ML-r2SCAN gives Zn2Ni2Al (#12) an interconnect figure of merit ρλ of 9.8 ×10⁻¹⁶ Ω m².
ML-r2SCAN gives Sn9Rh2Sr (#191) an interconnect figure of merit ρλ of 28.4 ×10⁻¹⁶ Ω m².
ML-r2SCAN gives CuSi2 (Fm-3m) an interconnect figure of merit ρλ of 8.4 ×10⁻¹⁶ Ω m².
ML-r2SCAN predicts that Ir10Ni10Cu3Co2Fe15 (#187) has an interconnect figure of merit ρλ of 15.6 ×10⁻¹⁶ Ω m².